# Neural-network predictions for possibly hypothetical materials

Calculations on Li$_{12}$H$_{9}$Cl$_{3}$INO (P$\bar{1}$) with ML-r²SCAN yield a r2SCAN gap without the coupling of 4.65 eV.